Estimates from a network trained on simulations for materials that may not exist:

Crystal & Space group & Case & Theory & Remark & Result \\
\hline
Zn4V2O9 & P21 & - & ML-r2SCAN+U & - & bulk modulus K 100 GPa \\
MgCu$_2$SiTe$_4$ & #121 & H interstitial, at the allowed chemical potentials that minimize its formation energy & ML-r2SCAN+rVV10 with HSE06 band edges & further charges may be stable & midgap formation energy 1.50 eV \\
amorphous Ge$_{27}$Sb$_{15}$Se$_{41}$Si$_{17}$ & - & - & ML-r2SCAN with HSE06's shift & a learned potential made the glass; this method failed a lab check & estimated optical band gap E$_g$ from the Tauc plot 0.87 eV \\
V$_2$TiO$_4$ & #65 & neutral O vacancy, O-rich limit & ML-r2SCAN+U & - & formation energy E$_f$ 6.06 eV \\